Within ML-r2SCAN, a RhTe$_{2}$/InGaP$_{2}$(001) stack is found to have an interface energy of 0.62 J m-2.

Within ML-r2SCAN, a Pd$_{2}$Ge/ZnO(000-1) stack is found to have an interface energy of 1.47 J m-2.